Estimates from a network trained on simulations (not first-principles results).

a-La0.39Hf0.33Zr0.28O0.588N0.812 by ML-r²SCAN (remark: a learned potential made the glass) => static relative permittivity 26.5
Cs4As2Se6S3 (P21/m) by ML-r2SCAN+rVV10 => Tr(κL)/3 of the isotopically pure material at room temperature (BTE, r2SCAN functional) 0.317 W/m-K
orthorhombic La6 Si1 Sn2(031) slab (Amm2) by ML-r²SCAN => γ_surf 0.85 J/m^2
triclinic Ge1 In1 Rb1 Se4 (P1) by ML-r2SCAN+rVV10 => shear modulus of elasticity 9.1 GPa
orthorhombic Be2 Se3 Zn1 (Imm2), fluorine-on-selenium substitution (F_Se), under the most favorable growth conditions for the defect by ML-r2SCAN+rVV10 with HSE06 band edges (remark: further charges may be stable) => formation energy with the Fermi level at midgap 2.10 eV
hexagonal Au14 Ho1 La1 Mg1(11-22) slab (P-6m2) by ML-r²SCAN => work function φ 4.37 eV
monoclinic Al1 La1 Se4 Sr1(010) slab (P21/m), from the bulk band edges by ML-HSE06 => valence band maximum below the vacuum level 5.99 eV
bilayer BiTe2 by ML-r2SCAN+rVV10 (remark: this method failed a lab check) => ideal work of separation 0.355 J/m^2
cubic zinc dioxide, O and Zn on each other's sites, charge: 0 by ML-r²SCAN => E_f (close antisite pair) 5.50 eV
amorphous Nb0.8Si0.2O2.4 on monolayer WS2 by ML-r2SCAN with hybrid band edges (remark: a learned potential made the glass; this method failed a lab check) => electron barrier from the semiconductor into the insulator 0.01 eV
monoclinic Ca2 Mn1 N2 (C2/m) by ML-r²SCAN => predicted bandgap 0.10 eV
tetragonal Al1 Cd1 Ga1 Se4(001) slab (P4/nbm) by ML-r2SCAN+rVV10 => valence band maximum below the vacuum level 5.90 eV
Pt5Hf4SiS20 (P2/m) by ML-r2SCAN+rVV10 => predicted bandgap 0.98 eV
amorphous 57Al2O3-33Ga2O3-10In2O3 (mol%) by ML-r2SCAN+rVV10 (remark: a learned potential made the glass) => density ρ 4.28 g/cm³
tetragonal Be1 In1 Li1 Mg1 Te4 (I-4), lithium antisite on the tellurium site (Li_Te) by ML-r2SCAN with HSE06 band edges (remark: further charges may be stable) => acceptor ionization energy (−1/0) 1.69 eV
LiAsF6 (R-3), S on F's site by ML-r2SCAN with HSE06 band edges (remark: further charges may be stable) => acceptor ionization energy (−1/0) 6.14 eV
trigonal Co1 Hf1 Si2 (P-3m1), neutral missing hafnium atom (v_Hf), Hf-rich by ML-r²SCAN => defect formation energy 3.56 eV
MgTaO3F (P-1), F on O's site, in the growth that favours it most by ML-r2SCAN with HSE06 band edges (remark: further charges may be stable) => formation energy with the Fermi level at midgap -0.61 eV
Cu2MnSnSe4 (Pmn21), (010) surface by ML-r²SCAN => valence band maximum below the vacuum level 5.09 eV
orthorhombic Ga1 Pd1 Y1 (Pnma) by ML-r²SCAN (remark: without LO-TO splitting) => highest phonon wavenumber at q = 0 (without LO–TO splitting) 208 cm^-1
triclinic C3H14FInRb2O6P2 (P-1) by ML-r2SCAN+rVV10 => electron effective mass m* 0.87 m₀
tetragonal Hf4 Ti2 Y1 (I4/mmm), vacancy-mediated hafnium self-diffusion, path: the easiest by ML-r2SCAN on a learned potential's paths => activation energy for migration 0.78 eV
orthorhombic Nb1 O4 Rb1 Tl2(100) slab (Pmn21), from the bulk band edges by ML-HSE06 => valence band maximum below the vacuum level 5.48 eV
Al3Sc(111) on top of LaGaO3(120) by ML-r2SCAN+rVV10 with HSE06 band edges => ΦBn 1.81 eV